Estimates for ideal, clean interfaces

cubic neodymium monoselenide (100) on top of NaCl-type terbium arsenide (100) by ML-r2SCAN+rVV10 -> work of separation W_sep 1.57 J m⁻²
Fm-3m Al(110) on P6/mmm LaCu2(0001) by ML-r2SCAN+rVV10 -> work of separation W_sep 2.68 J m⁻²
cubic barium fluoride (111) on top of rhombohedral zinc metatitanate (0001) by ML-r2SCAN+rVV10 -> work of separation W_sep 0.69 J m⁻²
tetragonal palladium sulfide (001) on top of cubic SnF3(100) by ML-r2SCAN+rVV10 -> work of separation W_sep 0.45 J m⁻²
orthorhombic Ir3Si4(100) on top of tetragonal copper zinc germanium selenide (001) by ML-r2SCAN+rVV10 (remark: this method failed a lab check: work of separation) -> work of separation W_sep 1.23 J m⁻²
Pm-3m SrTl(110) on I4/mmm MoSi2(101) by ML-r2SCAN+rVV10 -> work of separation W_sep 1.99 J m⁻²
Pnma MoO3(100) on P-3m1 Tm2O2S(0001) by ML-r2SCAN+rVV10 -> work of separation W_sep 0.38 J m⁻²
trigonal Sb2Te(0001) on top of cubic niobium-tin(111) by ML-r2SCAN+rVV10 -> work of separation W_sep 2.27 J m⁻²
CsCl-type HoMg(100) on top of cubic scandium monoselenide (100) by ML-r2SCAN+rVV10 -> work of separation W_sep 1.75 J m⁻²
Pt-ended PtCoO2(0001) with a tantalum(110) overlayer by ML-r2SCAN+rVV10 (remark: this method has passed no lab check, and failed one on pairs that react) -> work of separation W_sep 7.09 J m⁻²
B1 terbium monotelluride (100) on top of hexagonal beryllium(0001) by ML-r2SCAN+rVV10 -> work of separation W_sep 1.3 J m⁻²
MgCu2-type HfMo2(110) on top of tantalum nitride (11-20) (P-6m2) by ML-r2SCAN+rVV10 -> work of separation W_sep 4.64 J m⁻²
hexagonal thallium indium disulfide (0001) on top of hexagonal molybdenum diselenide (0001) by ML-r2SCAN+rVV10 -> work of separation W_sep 0.23 J m⁻²
Pnma MoO3(100) on Pm-3m KMgF3(110) by ML-r2SCAN+rVV10 -> work of separation W_sep 0.2 J m⁻²
P-Ti3AlC(100) on top of tetragonal CoPt(100) by ML-r2SCAN+rVV10 -> work of separation W_sep 4.64 J m⁻²
orthorhombic YGe3(010) on top of rhombohedral KNdS2(10-14) by ML-r2SCAN+rVV10 (remark: this method failed a lab check: work of separation) -> work of separation W_sep 1.01 J m⁻²
hexagonal ZrNi3(10-10) on top of cubic AuZn(110) by ML-r2SCAN+rVV10 -> work of separation W_sep 3.36 J m⁻²
I-42d ZnGeAs2(100) on I-42d CaGeN2(001) by ML-r2SCAN+rVV10 -> work of separation W_sep 1.52 J m⁻²
molybdenum mononitride (10−10) with a tungsten(110) overlayer by ML-r2SCAN+rVV10 (remark: this method has passed no lab check, and failed one on pairs that react) -> work of separation W_sep 4.11 J m⁻²
P63/mmc Co(0001) on P4/mmm SrNb4O6(001) by ML-r2SCAN+rVV10 -> work of separation W_sep 1.66 J m⁻²
Re(0001) on OsO2(110) (rutile structure) by ML-r2SCAN+rVV10 (remark: this method has passed no lab check, and failed one on pairs that react) -> work of separation W_sep 2.9 J m⁻²
monoclinic Hf2Te(001) on top of cubic YMg(100) by ML-r2SCAN+rVV10 -> work of separation W_sep 1.66 J m⁻²
orthorhombic RbO(011) on top of tetragonal barium tritelluride (101) by ML-r2SCAN+rVV10 -> work of separation W_sep 0.28 J m⁻²
orthorhombic strontium zirconate (001) on top of orthorhombic nickel ferrite (100) [spinel (110)] by ML-r2SCAN+rVV10 -> work of separation W_sep 3.02 J m⁻²
tetragonal tantalum arsenide (001) on top of tetragonal zirconium dihydride (101) by ML-r2SCAN+rVV10 -> work of separation W_sep 3.04 J m⁻²
tetragonal CZTSe(100) on top of cubic potassium magnesium fluoride (110) by ML-r2SCAN+rVV10 -> work of separation W_sep 0.39 J m⁻²
body-centered cubic niobium(110) on top of cubic iridium(111) by ML-r2SCAN+rVV10 -> work of separation W_sep 5.89 J m⁻²
cubic LaRh2(111) on top of orthorhombic YGe3(010) by ML-r2SCAN+rVV10 -> work of separation W_sep 3.02 J m⁻²
Pbcn W2C(101) on Pm-3n Mo3Ge(111) by ML-r2SCAN+rVV10 -> work of separation W_sep 5.19 J m⁻²
CaF2-type nickel disilicide (110) on top of MAX-phase V2GaC(0001) by ML-r2SCAN+rVV10 -> work of separation W_sep 4.45 J m⁻²
cubic gallium antimonide (100) on top of tetragonal Cu2ZnSiTe4(001) by ML-r2SCAN+rVV10 -> work of separation W_sep 1.34 J m⁻²
CsCl-type VTc(100) on top of tetragonal FeNi(001) by ML-r2SCAN+rVV10 -> work of separation W_sep 5.09 J m⁻²